According to ML-r2SCAN meta-GGA, CeCsNdS4Tl (space group P-3, No. 147) (at 300 K) has a lattice thermal conductivity κl in the absence of isotopic disorder of 1.24 W m-1 K-1. According to ML-r²SCAN+rVV10, Ag4Cu2Ge3Mn3S4Se8 (space group Pmn21, No. 31) (temperature: 300) has an isotope-pure κph at T = 300 K, averaged over directions (BTE, r2SCAN) of 0.57 W m-1 K-1. According to ML-r2SCAN meta-GGA, CsO6Te2Y (space group Pnma, No. 62) has an isotope-pure κph at T = 300 K, averaged over directions (BTE, r2SCAN) of 0.93 W m-1 K-1. At the ML-r2SCAN meta-GGA level, LiO4SnTl (space group Imma, No. 74) shows an isotope-pure κph at T = 300 K, averaged over directions (BTE, r2SCAN) of 5.5 W m-1 K-1. According to ML-r²SCAN+rVV10, GeS4 (space group C2) (at 300 K) has a lattice thermal conductivity κl in the absence of isotopic disorder of 2.49 W m-1 K-1. At the ML-r²SCAN+U level, UNb3O10 (space group Fddd) (at 300 K) shows a lattice thermal conductivity κl in the absence of isotopic disorder of 5.2 W m-1 K-1. According to ML-r2SCAN meta-GGA, RaMgO2 (space group P3121) (at 300 K) has a lattice thermal conductivity κl in the absence of isotopic disorder of 3.7 W m-1 K-1. At the ML-r2SCAN meta-GGA level, AgBe2F6K (space group C2/c, No. 15) (at 300 K) shows a lattice thermal conductivity κl in the absence of isotopic disorder of 1.13 W m-1 K-1. According to ML-r2SCAN meta-GGA, Lu3RuO4Cl4 (space group Pmm2) has an isotope-pure κph at T = 300 K, averaged over directions (BTE, r2SCAN) of 5.1 W m-1 K-1. According to ML-r²SCAN+rVV10, CaSe6Sn5 (space group C2/m, No. 12) (at 300 K) has a lattice thermal conductivity κl in the absence of isotopic disorder of 1.19 W m-1 K-1. According to ML-r2SCAN meta-GGA, CuScSnSe3 (space group P21/m) (at 300 K) has a lattice thermal conductivity κl in the absence of isotopic disorder of 0.93 W m-1 K-1. At the ML-r2SCAN meta-GGA level, Lu2CO5 (space group P21/c) shows an isotope-pure κph at T = 300 K, averaged over directions (BTE, r2SCAN) of 3.23 W m-1 K-1. According to ML-r²SCAN+U, O6PbPtTi (space group P-31c, No. 163) (at 300 K) has a lattice thermal conductivity κl in the absence of isotopic disorder of 8.3 W m-1 K-1. At the ML-r2SCAN meta-GGA level, Al2MgO2S2 (space group P-4m2, No. 115) (at 300 K) shows a lattice thermal conductivity κl in the absence of isotopic disorder of 27.1 W m-1 K-1. According to ML-r2SCAN meta-GGA, B2BaO6Ti (space group R-3, No. 148) (temperature: 300) has an isotope-pure κph at T = 300 K, averaged over directions (BTE, r2SCAN) of 2.71 W m-1 K-1. According to ML-r2SCAN meta-GGA, BaNb2O18Pb6Te2 (space group C2221, No. 20) has an isotope-pure κph at T = 300 K, averaged over directions (BTE, r2SCAN) of 0.78 W m-1 K-1.